Estimates, from a fitted model

For each compound: ML-estimated Debye temperature [kelvins]; ML-estimated atomic volume [Å³]
Al2RhF9 is 510 11.2
Li7Zr3F19 is 480 11.0
TaCoSi is 480 13.3
HfNbPt is 250 18.0
YMnGe2 is 330 18.4
BiPt2 is 180 18.6
MgPtAl is 300 16.4
Mn17O15 (Pm-3m) is 510 11.0
AlSi is 500 18.4
BaNiSe2 is 240 24
EuCd13 is 190 23
Sr0.96Fe4P10.746As1.194 (Im-3) is 610 14.5
KGa0.9Fe0.1O2 is 360 15.5
YSb2Au is 200 24
TiRhSb is 330 18.6
LiCoAs is 320 14.1
Ca3Mg2Rh13 is 330 16.5
Zr5Ge1.16Ru1.84 is 300 19.2
V4Rh2O is 390 12.6
SrV2 is 220 23
SnTePbS is 170 29
Cr0.79Ru0.21 is 490 12.5
SbSCl is 190 25
Tm2CuSi3 (P-4m2) is 390 18.0